Estimates from a network trained on simulations for possibly hypothetical materials

With ML-r²SCAN+U, we obtain for Fe20TiO32 (space group R32, #155) (remark: without LO-TO splitting) a maximum zone-center phonon frequency (no LO-TO splitting) of 715 cm^-1.